{"compound": "P2 Y1", "space_group": "#9", "system": "(010) face, from the bulk band edges", "method": "ML-HSE06", "IP [eV]": 4.06}
{"compound": "Ge2 O7 Zn3", "space_group": "#36", "system": "(100) face, from the bulk band edges", "method": "ML-HSE06", "IP [eV]": 7.50}